Machine-learning estimates, not calculations

crystal; method; remark; interfacial work of separation [J/m2]
hexagonal WC(10-10)/tetragonal Hf3Te2(001) interface; ML-r2SCAN+rVV10; -; 0.6
P-3m1 Sc2C(0001) on Fd-3m LuRh2(111); ML-r2SCAN+rVV10; -; 3.8
cubic NiMnSb(100)/TiSi2(001) (Fddd) interface; ML-r2SCAN+rVV10; -; 3.3
trigonal Sb2Te(0001)/cubic K2O(111) interface; ML-r2SCAN+rVV10; this method failed a lab check: work of separation; 0.4
hexagonal MgB2(0001)/cubic ZrB12(111) interface; ML-r2SCAN+rVV10; -; 5.4
body-centered cubic Na(100)/tetragonal La2O2Te(103) interface; ML-r2SCAN+rVV10; this method failed a lab check: work of separation; 0.5
tetragonal Pd4S(001)/tetragonal Si3Ge(110) [diamond structure (100)] interface; ML-r2SCAN+rVV10; this method failed a lab check: work of separation; 4
cubic ScPt(111)/tetragonal BaTiO3(100) interface; ML-r2SCAN+rVV10; this method failed a lab check: work of separation; 2.6
rhombohedral Bi(0001)/cubic MgAu(111) interface; ML-r2SCAN+rVV10; -; 1
Sr(001) on top of MoN-terminated MoN(11−20); ML-r2SCAN+rVV10; this method has passed no lab check, and failed one on pairs that react; 1.8
bct In(001)/cotunnite-type BaH2(001) interface; ML-r2SCAN+rVV10; this method failed a lab check: work of separation; 0.7
cubic Co2MnSi(211)/cubic KMgF3(100) interface; ML-r2SCAN+rVV10; this method failed a lab check: work of separation; 0.6
cubic YB6(111)/cubic MgRh2O4(111) interface; ML-r2SCAN+rVV10; this method failed a lab check: work of separation; 2.6
Cu3Au-type NbIr3(111)/orthorhombic perovskite LaCrO3(110) interface; ML-r2SCAN+rVV10; this method failed a lab check: work of separation; 2.1
Fd-3m Bi2Ru2O7(111) on P42/nmc ZrO2(101); ML-r2SCAN+rVV10; this method failed a lab check: work of separation; 2.3
Nowotny–Juza LiZnP(110)/cubic Mg2Si(111) interface; ML-r2SCAN+rVV10; -; 0.9